Q: What does ML-r²SCAN+rVV10 give for amorphous S28Ge26Te25Se21 (remark: a learned potential made the glass)?
A: The E is 16.3 GPa.

Task: estimate the ML model of a dielectric-dependent hybrid + SOC result for the PbZrO3–LaScO3 heterointerface (substrate: Ba0.5Ca0.5HfO3(001)) (remark: this method failed a lab check).
Answer: valence band offset of PbZrO3 with respect to LaScO3 0.80 eV